Predictions of a model fitted to DFT for real and hypothetical materials.

| Compound | Symmetry | Theory | Bulk modulus [GPa] |
|---|---|---|---|
| NaPa3Cu2O9 | P1 | ML-r2SCAN+rVV10 | 100 |